Estimates for ideal, clean interfaces

[ML-estimated r2SCAN+rVV10] C2/m Gd3BiO3(100) on P21/c TaON(111): interfacial work of separation = 1.6 J/m²
[ML-estimated r2SCAN+rVV10] hexagonal Re(0001) on top of cubic Ge(100) (remark: this method failed a lab check: work of separation): interfacial work of separation = 2.9 J/m²
[ML-estimated r2SCAN+rVV10] face-centered cubic Pd(111) on top of tetragonal BaS3(001) (remark: this method failed a lab check: work of separation): interfacial work of separation = 1.8 J/m²
[ML-estimated r2SCAN+rVV10] CrSi2-type TaGe2(10-10) on top of tetragonal Ta2Se(001): interfacial work of separation = 1.1 J/m²
[ML-estimated r2SCAN+rVV10] hexagonal TiB2(10-12) on top of orthorhombic Zn2SnO4(010) [spinel (110)] (remark: this method failed a lab check: work of separation): interfacial work of separation = 3.9 J/m²
[ML-estimated r2SCAN+rVV10] hexagonal Sr(0001) on top of D019 Ti3Al(0001): interfacial work of separation = 1.9 J/m²
[ML-estimated r2SCAN+rVV10] tetragonal Cs2HgO2(001) on top of tetragonal KGa3(112): interfacial work of separation = 0.4 J/m²
[ML-estimated r2SCAN+rVV10] rhombohedral Ba3Nb2O8(0001) on top of olivine-type BeAl2O4(100): interfacial work of separation = 2.1 J/m²
[ML-estimated r2SCAN+rVV10] orthorhombic perovskite KNbO3(010) on top of orthorhombic BiInO3(010): interfacial work of separation = 2 J/m²
[ML-estimated r2SCAN+rVV10] Pbcm PbO(100) on I-42d CuBSe2(110): interfacial work of separation = 0.3 J/m²
[ML-estimated r2SCAN+rVV10] orthorhombic PtGeSe(010) on top of tetragonal AgGaSe2(101): interfacial work of separation = 0.7 J/m²
[ML-estimated r2SCAN+rVV10] Fm-3m Ir(110) on Pnma Co2Si(101): interfacial work of separation = 5.7 J/m²